ML estimates for materials that may not exist

Calculations on orthorhombic Pd2Sr2Si [Fdd2] with ML-r²SCAN yield a compression modulus of 60 GPa.
Calculations on the interchange of one Ag atom and one Ni atom in triclinic NiAg4Ge2S7 [P1] (charge: 0) with ML-r²SCAN yield a total energy change on exchanging the positions of two nearby atoms of 0.24 eV.
Calculations on Si-site B in grossular (Al2Ca3Si3O12) with ML-r2SCAN with HSE06 band edges (remark: further charges may be stable) yield an E(+1/0) - E_VBM of 1.36 eV.
With ML-r2SCAN+rVV10 with HSE06 band edges, we obtain for trigonal MgBr2(0001) grown on cubic LaN(100) a valence band step from LaN to MgBr2 of -4.62 eV.
With ML-DD-RSH-CAM, we obtain for an O-site vacancy in orthorhombic LuBO2Te [Cmc21] (remark: further charges may be stable) an E(0/-1) - E_VBM of 2.85 eV.
With ML-HSE06 with spin–orbit coupling, we obtain for In0.375Ga0.625As/InP on In0.4375Ga0.5625As(001) (remark: this method failed a lab check) a valence band step from InP to In0.375Ga0.625As of 0.44 eV.
With ML-r2SCAN with HSE06 band edges, we obtain for the WSi2/H-terminated diamond(111) metal-semiconductor junction (remark: this method failed a lab check) an E_c − E_F at the interface of 4.86 eV.
With ML-r²SCAN, we obtain for amorphous As36Ge17Te47 (remark: a learned potential made the glass) a low-frequency dielectric constant of 20.9.